# ML estimates for real and hypothetical materials (not simulated directly)

CaB4 (space group R-3m) / ML-r²SCAN / formation energy per atom -0.4 eV atom⁻¹
PdTi5Zr12O36 (space group C2), (11-1) surface / ML-r²SCAN / γ_surf 1.3 J/m^2
SiO2(110) [I-42d]/tetragonal CuGaSe2(110) heterojunction / ML-r2SCAN+rVV10 with HSE06 band edges / hole barrier from SiO2 into CuGaSe2 -3.9 eV
Mo2Tl6TeO18 (space group P321, No. 150) / ML-r2SCAN+rVV10 / compression modulus 118 GPa
Pt9Zn7La2Li7Sr8 (space group C2/m, No. 12) / ML-r²SCAN / formation energy per atom -0.7 eV atom⁻¹
tetragonal FeF2(101) grown on tetragonal InGaP2(100) [zincblende (110)] / ML-r2SCAN+rVV10 (remark: this method failed a lab check) / W_sep 0.9 J/m^2
Al3Ca7 (space group Im-3m), Ca and Al on each other's sites, charge: 0 / ML-r²SCAN / formation energy of a close antisite pair 1.6 eV
OsCsC3O3Cl3 (space group P2_1/c, No. 14) / ML-r2SCANh / formation energy per atom -1.1 eV atom⁻¹
GdCo2Ge (space group Cmcm), (100) surface / ML-r²SCAN / γ_surf 1.7 J/m^2
InSb7Te12 (space group C2/m, No. 12), C-on-Sb substitution, in the growth that favours it most / ML-r2SCAN+rVV10 with HSE06 band edges (remark: further charges may be stable) / midgap formation energy 2.7 eV
Cu9Sb7AsSe10 (space group P-42_1m, No. 113) / ML-GGA-PBEsol / formation energy per atom -0.1 eV atom⁻¹
RhTiSi (space group Pnma, No. 62), neutral missing Si atom, Si-rich / ML-r²SCAN / defect formation energy 3.4 eV
Ba3Si2P4 (space group C2/c, No. 15) / ML-HSE06 with spin-orbit coupling where it matters, averaged at 300 K, over all directions / average hole effective mass (HSE06) 1.1 m₀
Mg15SrTe8Se8 (space group C2, No. 5) / ML-HSEsol / estimated bandgap 3.0 eV
Pnma BaCO3(101) on Pnma SrCO3(100), fit 3 / ML-r2SCAN+rVV10 (remark: this method failed a lab check) / W_sep 0.8 J/m^2
amorphous Ca50Ta27Al23 oxide / ML-r2SCAN with HSE06's shift (remark: a learned potential made the glass; this method failed a lab check) / estimated E_g (Tauc) 5.3 eV